# Surrogate-model predictions for possibly hypothetical materials (not first-principles results)

Calculations on tetragonal BeH4P2O4 (space group P41212, No. 92) with ML-r2SCAN yield an electronic contribution to the dielectric constant of 2.38.
Calculations on a Nb atom occupying a Th lattice site in tetragonal ThNI (space group P4/nmm, No. 129) with ML-HSE06 (remark: further charges may be stable) yield a (0/-) charge transition level above the VBM of 3.35 eV.
With an ML model of a dielectric-dependent hybrid + SOC, we obtain for β-Al1.25In0.25Ga0.5O3/β-AlIn0.25Ga0.75O3 on β-Ga2O3(001) (remark: this method failed a lab check) a valence band offset Ev(β-Al1.25In0.25Ga0.5O3) − Ev(β-AlIn0.25Ga0.75O3) of -0.08 eV.
Calculations on monoclinic LaAuS2 (lanthanum gold sulfide) (space group P21/m, No. 11) with ML-HSE06 yield an estimated electronic band gap of 1.90 eV.
With ML-r2SCAN, we obtain for rhombohedral intermetallic Y3MnNi8 (space group R3m, No. 160) an estimated electronic band gap of 0.00 eV.
With ML-r²SCAN+rVV10 with HSE06 band edges, we obtain for Ru (0001) in contact with Ti-terminated orthorhombic perovskite-structured CaTiO3 (010) an electron Schottky barrier of 0.59 eV.
With ML-r²SCAN+rVV10, we obtain for the (10-12) face of trigonal Sc2ZrN2 (scandium zirconium nitride) (space group P-3m1, No. 164) a workfunction of 2.80 eV.
With an ML model of the study of adsorption in HSE06+D4 (starting from r²SCAN's structures), we obtain for the (110) face of cubic intermetallic Ti2HgRh (space group Fm-3m, No. 225) a HSE06-D4 adsorption energy of CO of -2.44 eV.
Calculations on monoclinic GeTiO4 (space group C2/c, No. 15) with ML-HSE06 yield an estimated electronic band gap of 4.79 eV.
With ML-r²SCAN with HSE06 band edges, we obtain for a C atom occupying an O lattice site in triclinic Al11O15N (space group P1, No. 1) (remark: further charges may be stable) a (0/-) charge transition level above the VBM of 2.36 eV.
With ML-HSE06 + SOC, we obtain for the junction between CdSe and In0.5625Al0.0625Ga0.375P on a (110) Ge substrate (remark: this method failed a lab check) a conduction band offset Ec(In0.5625Al0.0625Ga0.375P) − Ec(CdSe) of 0.73 eV.
With ML-r2SCAN, we obtain for monoclinic SrRhO6 (strontium rhodium oxide) (space group C2/m, No. 12) a mh* of 3.23 mₑ.
With ML-r²SCAN+rVV10, we obtain for non-crystalline Si30.9Y9.8O24.9N34.4 (remark: a learned potential made the glass) a mass density (ρ) of 3.52 g/cc.
Calculations on the (0001) face of rhombohedral LaO2Li9 (space group R-3m, No. 166) with an ML model of the study of adsorption in HSE06 (starting from r²SCAN's structures) yield an energy of adsorption of HCOO from the Heyd–Scuseria–Ernzerhof (HSE06) functional of -3.22 eV.
Calculations on Co6Ge10Bi3B3Te3Se18 (space group P1) with ML-r²SCAN+rVV10 yield an estimated electronic band gap of 0.42 eV.
With ML-r2SCAN, we obtain for orthorhombic Al5As3O3 (space group Pmm2, No. 25) a κL (avg., isotopically pure, 300 K, r2SCAN-BTE) of 16.8 W m-1 K-1.
Calculations on amorphous Y–Hf–Al–O–N (17.7 at.% Y, 13.3 at.% Hf, 9.3 at.% Al, 44.8 at.% O and 14.9 at.% N) with ML-r²SCAN+rVV10 (remark: a learned potential made the glass) yield a mass density (ρ) of 6.37 g/cc.
Calculations on non-crystalline Hf24.3Nb4.1Mg3.4Al2.4O65.8 with ML-r²SCAN with HSE06's shift (remark: a learned potential made the glass; this method failed a lab check) yield an estimated optical gap E_opt from Tauc extrapolation of 4.50 eV.
Calculations on a neutral P vacancy in orthorhombic MnBPO (space group Pmc21, No. 26) (P-rich) with ML-r2SCAN yield an energy of formation of 2.24 eV.
Calculations on orthorhombic LaBiO2 (lanthanum bismuth oxide) (space group Cccm, No. 66) with ML-r²SCAN+rVV10 yield an estimated electronic band gap of 0.00 eV.
With ML-HSE06 + SOC, we obtain for the junction between Al0.75Ga0.25As0.5625Sb0.4375 and InAs0.125P0.875 on a (001) GaP0.375Sb0.625 substrate (remark: this method failed a lab check) a conduction band offset Ec(InAs0.125P0.875) − Ec(Al0.75Ga0.25As0.5625Sb0.4375) of -0.72 eV.
With ML-r2SCAN, we obtain for Ru and Na on each other's sites in KNa3RuO5 (space group C2/m) (charge: 0) an energy cost of swapping two nearby atoms of 2.41 eV.
With ML-r2SCAN, we obtain for amorphous Ni30B62P8 (remark: a learned potential made the glass) a mass density (ρ) of 5.66 g/cc.
Calculations on non-crystalline Nb21Ti4.4W2Si1.7O70.8 with ML-r²SCAN with HSE06's shift (remark: a learned potential made the glass; this method failed a lab check) yield an estimated optical gap E_opt from Tauc extrapolation of 4.11 eV.